Surrogate-model predictions

| compound | case | functional | remark | E(+1/0) - E<sub>VBM</sub> [eV] |
|---|---|---|---|---|
| wurtzite GaN | Ga-site Al adjacent to Ga-site Ni | ML-predicted DFT-HSE06 | shallow levels aren't counted | 0.11 |